a-Fe53B47 (at.%)
functional: ML-r²SCAN
remark: a learned potential made the glass
mean coordination: 11.3